tetragonal GaPd₂Ti₂Sb (I-42d), calculated at 300 K by ML-r2SCAN => heat-capacity-weighted anharmonic linewidth-to-frequency ratio in percent 0.51
monoclinic Be₂Si₅O₁₂ (P2/c), calculated at 300 K by ML-r2SCAN => heat-capacity-weighted anharmonic linewidth-to-frequency ratio in percent 1.75
cubic MgCa₂SO₆ (Fm-3m), calculated at 300 K by ML-r2SCAN => heat-capacity-weighted anharmonic linewidth-to-frequency ratio in percent 2.38
Ca2PN3 (Cmce), at 300 K by ML-r2SCAN => heat-capacity-weighted anharmonic linewidth-to-frequency ratio in percent 1.40
monoclinic SiS₂O₆ (P2₁/c), calculated at 300 K by ML-r2SCAN => heat-capacity-weighted anharmonic linewidth-to-frequency ratio in percent 1.14
CaSi7P10 (P1), at 300 K by ML-r2SCAN => heat-capacity-weighted anharmonic linewidth-to-frequency ratio in percent 1.97
C3H9ClN4O7 (P-1), at 300 K by ML-r2SCAN => heat-capacity-weighted anharmonic linewidth-to-frequency ratio in percent 6.92
Ba11Bi4Te5 (Cc), at 300 K by ML-r2SCAN+rVV10 => heat-capacity-weighted anharmonic linewidth-to-frequency ratio in percent 2.14
tetragonal Cr₂ScKO₈ (I-4m2), calculated at 300 K by ML-r2SCAN => heat-capacity-weighted anharmonic linewidth-to-frequency ratio in percent 6.83
orthorhombic ZnCaSrAsP (Cmc2₁), calculated at 300 K by ML-r2SCAN => heat-capacity-weighted anharmonic linewidth-to-frequency ratio in percent 1.86
triclinic Ho₃BaSi₇P₁₅N₁₀ (P1), calculated at 300 K by ML-r2SCAN => heat-capacity-weighted anharmonic linewidth-to-frequency ratio in percent 1.07
Rb-microcline (AlRbSi₃O₈), calculated at 300 K by ML-r2SCAN => heat-capacity-weighted anharmonic linewidth-to-frequency ratio in percent 4.21
triclinic AuY₃Se₆ (P-1), calculated at 300 K by ML-r2SCAN => heat-capacity-weighted anharmonic linewidth-to-frequency ratio in percent 1.98
HTiVO4 (Imma), at 300 K by ML-r2SCAN => heat-capacity-weighted anharmonic linewidth-to-frequency ratio in percent 2.85
rhombohedral Pt₂SnMn₃S₄O₈ (R-3m), calculated at 300 K by ML-r2SCAN+rVV10 => heat-capacity-weighted anharmonic linewidth-to-frequency ratio in percent 1.56
orthorhombic CoK₂Br₄ (Imm2), calculated at 300 K by ML-r2SCAN+U => heat-capacity-weighted anharmonic linewidth-to-frequency ratio in percent 7.79